Estimated by a model fitted to DFT

With surrogate r²SCAN, we obtain for diffusion of interstitial chromium in wurtzite beryllium monoxide (singly positive) a migration barrier of 1.32 eV.
With surrogate r²SCAN, we obtain for diffusion of interstitial manganese in zinc-blende gallium monophosphide (singly positive) a migration barrier of 0.59 eV.
Calculations on diffusion of interstitial tin in zinc-blende ZnSe (singly positive) with estimated r²SCAN yield a migration barrier of 0.85 eV.
With ML-r²SCAN, we obtain for diffusion of interstitial nitrogen in polar orthorhombic hafnium(IV) oxide (triply positive) a migration barrier of 0.93 eV.